Surrogate-model predictions

Task: estimate the estimated HSE06 result for N at a S site paired with Zr in place of one W atom in 2H-WS2 (P63/mmc) (remark: shallow levels aren't counted).
Answer: 0/-1 transition level relative to the CBM (downward) 1.44 eV

Q: What does ML-estimated HSE06 give for Na at a site normally held by Ga as a nearest neighbour of the Sc_Ga substitutional defect in wurtzite GaN (remark: shallow levels aren't counted)?
A: The transition level below conduction band (0/-1) is 2.57 eV.

Task: estimate the surrogate HSE06 result for Mg substituting for Hf next to As occupying one O site in monoclinic HfO2 (P21/c) (remark: shallow levels aren't counted).
Answer: +3/+1 thermodynamic level below the CBM 3.34 eV

Q: What does ML-estimated HSE06 give for a nearest-neighbor pair of a C atom at an interstitial site and Cl at a C site in 3C-SiC (remark: shallow levels aren't counted)?
A: The +1/0 level below the conduction band minimum is 0.08 eV.

Q: What does ML-predicted HSE06 give for the Fe_Sn-N_i complex in rutile SnO2 (remark: shallow levels aren't counted)?
A: The charge transition level (+3/+2) below the conduction band minimum is 2.36 eV.

Q: What does ML-predicted HSE06 give for a complex of beryllium in place of one titanium atom and nitrogen replacing an oxygen atom in rutile TiO2 (remark: shallow levels aren't counted)?
A: The energy of the +2/-3 transition below the conduction band bottom is 1.47 eV.

Q: What does ML-estimated HSE06 give for a nearest-neighbor pair of C at a Sc site and substitutional Be on the Sc sublattice in cubic Sc2O3 (Ia-3) (remark: shallow levels aren't counted)?
A: The charge transition level (+3/+2) below the conduction band minimum is 5.5 eV.

Q: What does estimated HSE06 give for interstitial F beside substitutional Re on the B sublattice in c-BN (remark: shallow levels aren't counted)?
A: The 0/-1 transition level relative to the CBM (downward) is 1.25 eV.